Surrogate-model predictions

ML-predicted DFT-HSE06 run on low quartz (SiO2), C(O)-N(i) complex finished: association energy (> 0 is attractive) for C(O)¹⁺ + N(i)¹⁺ → (C(O)–N(i))²⁺ = 3.74 eV
surrogate DFT-HSE06 run on α-Al2O3, K(Al)-Cu(i) complex finished: association energy (> 0 is attractive) for Fermi level at the valence band maximum = -0.19 eV
estimated DFT-HSE06 run on ferroelectric orthorhombic HfO2, Lu(Hf)-Nb(Hf) complex finished: association energy (> 0 is attractive) for neutral defects = 3.51 eV
ML-DFT-HSE06 run on rutile GeO2 [#136], Se(O)-Mn(i) complex finished: association energy (> 0 is attractive) for Se(O)⁰ + Mn(i)¹⁺ → (Se(O)–Mn(i))¹⁺ = 0.33 eV